Machine-learning estimates, not calculations

| Crystal | Symmetry | System | Functional | Binding energy E_b for p-type limit, E_F = E_v (isolated defects minus complex) [eV] |
|---|---|---|---|---|
| alpha-tin(II) oxide | P4/nmm | Te(O)-Mn(Sn) associate | surrogate HSE06 | 0.45 |